Surrogate-model predictions

- Cu3Au(111) on Al2O3(01−12) (corundum structure): ML-estimated r²SCAN+rVV10 (remark: this method failed a lab check: a work of adhesion's change between two substrates) interfacial cleavage energy 1.23 J/m^2
- cubic PtSn2(110) deposited on rhombohedral RbLaO2(10-14): ML-estimated r²SCAN+rVV10 (remark: this method failed a lab check: work of separation) work of separation (WoS) 0.68 J/m^2
- cubic Fe3O4(111) deposited on hexagonal TaS2(0001): ML-estimated r²SCAN+rVV10 work of separation (WoS) 1.7 J/m^2
- P63/mmc Ti(10-10) on I-42d AgGaS2(101): ML-estimated r²SCAN+rVV10 (remark: this method failed a lab check: work of separation) work of separation (WoS) 3.38 J/m^2
- Im-3m Cr(100) on P4mm PbTiO3(210): ML-estimated r²SCAN+rVV10 (remark: this method failed a lab check: work of separation) work of separation (WoS) 2.53 J/m^2
- tetragonal CuAu(001) deposited on δ-TaNi3(010): ML-estimated r²SCAN+rVV10 work of separation (WoS) 4.26 J/m^2
- body-centered tetragonal Pa(110) deposited on rhombohedral Al2O3(0001): ML-estimated r²SCAN+rVV10 (remark: this method failed a lab check: work of separation) work of separation (WoS) 2.23 J/m^2
- β-Co(110) deposited on cubic Nb3Al2C(100): ML-estimated r²SCAN+rVV10 work of separation (WoS) 4 J/m^2
- rutile-type IrO2(100) deposited on monoclinic Cu2GeS3(010): ML-estimated r²SCAN+rVV10 (remark: this method failed a lab check: work of separation) work of separation (WoS) 1.69 J/m^2
- cubic Ni3Ge(111) deposited on orthorhombic RuP2(010): ML-estimated r²SCAN+rVV10 (remark: this method failed a lab check: work of separation) work of separation (WoS) 3.09 J/m^2
- Fm-3m HfN(100) on Pm-3m Fe4N(110): ML-estimated r²SCAN+rVV10 work of separation (WoS) 3.13 J/m^2
- rhombohedral CsICl2(12-32) deposited on tetragonal Bi2O2Te(103): ML-estimated r²SCAN+rVV10 work of separation (WoS) 0.34 J/m^2
- H-phase Ti2AlN(0001) deposited on cubic Mo3Ga(110): ML-estimated r²SCAN+rVV10 work of separation (WoS) 4.75 J/m^2
- face-centered cubic Au(111) deposited on antifluorite Rh2P(111): ML-estimated r²SCAN+rVV10 work of separation (WoS) 2.33 J/m^2
- hexagonal V2AlC(0001) deposited on MgCu2-type YNi2(100): ML-estimated r²SCAN+rVV10 work of separation (WoS) 4.15 J/m^2
- Ru(0001) on rock salt-structured VN(110): ML-estimated r²SCAN+rVV10 (remark: this method has passed no lab check, and failed one on pairs that react) interfacial cleavage energy 4.28 J/m^2